Estimated by a model fitted to DFT

When Si on O's site next to W on Zr's site in monoclinic ZrO2 (space group P21/c) is calculated with estimated HSE (remark: shallow levels aren't counted), the trap level E_t − E_v (0/−) is 3.68 eV.
We ran ML-predicted HSE on vacancy-assisted diffusion of substitutional As on C sites in 3C-silicon carbide (charge state +2) and found that its migration barrier is 6.17 eV.
We ran ML-predicted r²SCAN on Fe migration by the interstitial mechanism in Al2O3 (space group R-3c) (corundum, charge 0) and found that its migration barrier is 2.08 eV.
When La_i diffusion in zincblende gallium(III) phosphide (charge state +3) is calculated with estimated r²SCAN, the migration barrier is 1.49 eV.
We ran surrogate HSE on the Na_i–V_Si complex in zincblende SiGe (space group F-43m) (an ordered alloy) (remark: shallow levels aren't counted) and found that its trap level E_t − E_v (+/0) is 0.05 eV.
When Te on O's site next to Ti on Ga's site in β-Ga2O3 (space group C2/m) is calculated with ML-HSE (remark: shallow levels aren't counted), the trap level E_t − E_v (3+/+) is 1.3 eV.
We ran ML-estimated HSE on the Sn_B–O_N complex in h-boron nitride and found that its E_bind (E_F at the VBM, energy cost of separating the pair) is -0.9 eV.
When the Li_i–Te_F complex in fluorite calcium fluoride is calculated with estimated HSE, the E_bind (Te_F• + Li_i• -> (Te_F–Li_i)••, energy cost of separating the pair) is 0.03 eV.